Estimated by a model fitted to DFT

Q: What does ML-r²SCAN+rVV10 give for a film of hafnium dihydride (112) (I4/mmm) on calcium (111) (Fm-3m)?
A: The W_sep is 1.58 J m-2.

Q: What does ML-r²SCAN+rVV10 give for Fm-3m ZrO2(110) on Fd-3m ZnAl2S4(110)?
A: The W_sep is 0.87 J m-2.